{"formula": "Ti2Ta2N3", "sg": "C2/m", "xc": "ML-r2SCAN", "elastic shear modulus [GPa]": 148}
{"formula": "Hf₄Ru₃Cu", "sg": "No. 68", "xc": "ML-r2SCAN", "elastic shear modulus [GPa]": 86}